Machine-learning estimates, not calculations

film of BaSnO3(100) on IrAs3(110)
functional: estimated r2SCAN+rVV10
work per unit area to separate the interface into two free surfaces: 1.3 J m⁻²

I4/mcm CuAl2(101) on P63/mmc Ti2AlN(0001)
functional: estimated r2SCAN+rVV10
work per unit area to separate the interface into two free surfaces: 3.9 J m⁻²

Im-3m Li(110) on Fm-3m ZrB12(110)
functional: estimated r2SCAN+rVV10
work per unit area to separate the interface into two free surfaces: 3 J m⁻²

film of RuAl(100) on Co2MnSi(111)
functional: estimated r2SCAN+rVV10
work per unit area to separate the interface into two free surfaces: 5.3 J m⁻²

film of ZnSnAs2(110) on AlAs(110)
functional: estimated r2SCAN+rVV10
work per unit area to separate the interface into two free surfaces: 1.7 J m⁻²

P-31c Ti6O(0001) on P-62m NaO(10-10)
functional: estimated r2SCAN+rVV10
remark: this method failed a lab check: work of separation
work per unit area to separate the interface into two free surfaces: 4.3 J m⁻²

film of Bi(0001) on Nb3B2(111)
functional: estimated r2SCAN+rVV10
work per unit area to separate the interface into two free surfaces: 2.1 J m⁻²

Fm-3m Au(100) on Pnnm OsP2(101)
functional: estimated r2SCAN+rVV10
remark: this method failed a lab check: work of separation
work per unit area to separate the interface into two free surfaces: 2.3 J m⁻²